Estimates, from a fitted model

Columns: ML-estimated fundamental band gap [eV]; ML-estimated enthalpy of formation [eV/atom]; ML-estimated bulk modulus B [gigapascals]; ML-estimated high-frequency dielectric constant
Be3(PS4)2: 3.29, -0.76, 32.1, 4.8
MnH2C2IN3: 3.56, -0.07, 21.1, 3.7
Zn0.26Mn0.74Ga2O4: 3.59, -2.21, 186, 3.6
Lu0.9Tm0.1VO4: 3.73, -3.15, 144, 4.0
NbCu2Te2H2Cl8: 1.55, -0.82, 16.7, 4.6
CeCl0.95N0.05O: 3.17, -3.45, 82, 3.8
EuCu0.1H0.9Cl: 2.30, -1.79, 39.2, 4.2
GeC0.99Sn0.01: 2.50, 0.16, 189, 7.3
Fe0.04Co0.96TiO3: 2.19, -2.52, 182, 5.2
La3CoS6: 1.37, -2.01, 68, 6.9
Al0.8Ga0.2As0.56Sb0.44: 1.53, -0.41, 66, 10
ZrSeO: 2.30, -2.68, 125, 7.5
KLaSn2S6 (P21, no. 4): 1.85, -1.21, 37.0, 6.0
Na2Yb5B3N13: 2.17, -1.10, 101, 5.0
Be0.1Sr0.9Na2GeSe4: 2.70, -1.21, 29.3, 5.0
TmDyS3: 2.31, -2.32, 80, 6.5